Within ML-r²SCAN, Ga4Rh5Ni (space group P4/mmm) is found to have an interband ε2 (1.25 eV) of 29.

InAg5Mg6 (space group Immm) was studied in ML-r²SCAN, where its interband ε2 (1.25 eV) equals 27.

Within ML-r²SCAN, Sr2NiGe (space group R3m) is found to have an interband ε2 (1.25 eV) of 14.

Al2Pd5Ni (space group Pbam) was studied in ML-r²SCAN, where its interband ε2 (1.25 eV) equals 36.

Within ML-r²SCAN, RhRu6In2AlTi3 (space group P1) is found to have an interband ε2 (1.25 eV) of 19.

SrAgGa2 (space group Cmcm) was studied in ML-r²SCAN, where its interband ε2 (1.25 eV) equals 24.

Cr4Ag3SrSe12 (space group P3m1) was studied in ML-r2SCAN+U, where its interband ε2 (1.25 eV) equals 6.

Sc4SbTe3 (space group I4/mmm) was studied in ML-r2SCAN+rVV10, where its interband ε2 (1.25 eV) equals 3.7.

Within ML-r²SCAN, Pt2TlBi (space group P-6m2) is found to have an interband ε2 (1.25 eV) of 29.

Al5Ni2Sr (space group Immm) was studied in ML-r²SCAN, where its interband ε2 (1.25 eV) equals 25.

Au26SnGa10ZrBa2 (space group P2_1/m) was studied in ML-r²SCAN, where its interband ε2 (1.25 eV) equals 40.

Within ML-r²SCAN, SnRuSi (space group Pnma) is found to have an interband ε2 (1.25 eV) of 18.

Within ML-r²SCAN, Ni4MgP2 (space group R-3m) is found to have an interband ε2 (1.25 eV) of 19.

Within ML-r²SCAN, Ag6Cd2MgGe3 (space group R3m) is found to have an interband ε2 (1.25 eV) of 30.

Within ML-r2SCAN+rVV10, Sb4Te5Se (space group C2/m) is found to have an interband ε2 (1.25 eV) of 53.

Within ML-r²SCAN, Zn4Cu8SiSn4GeAu8 (space group P3m1) is found to have an interband ε2 (1.25 eV) of 31.

Sn2Al3Au2 (space group P6_3/mmc) was studied in ML-r²SCAN, where its interband ε2 (1.25 eV) equals 44.

SnZr12Ge2C9 (space group C2/m) was studied in ML-r²SCAN, where its interband ε2 (1.25 eV) equals 23.

Within ML-r²SCAN, RuSr4Se3 (space group Cmmm) is found to have an interband ε2 (1.25 eV) of 3.5.

Al2LaBaGe4 (space group P-1) was studied in ML-r²SCAN, where its interband ε2 (1.25 eV) equals 19.

YNiZr (space group P-62m) was studied in ML-r²SCAN, where its interband ε2 (1.25 eV) equals 26.

Ga5Cu2V (space group I4/mmm) was studied in ML-r²SCAN, where its interband ε2 (1.25 eV) equals 36.

Within ML-r²SCAN, SrPd2GaAl2 (space group Cmcm) is found to have an interband ε2 (1.25 eV) of 22.

Zr2PtSn (space group P4/mmm) was studied in ML-r²SCAN, where its interband ε2 (1.25 eV) equals 25.